Q: What does ML-r²SCAN give for ZrV₄Ru₅ [P4/mmm, #123]?
A: The longitudinal elastic wave velocity (vl) is 6.11 km/s.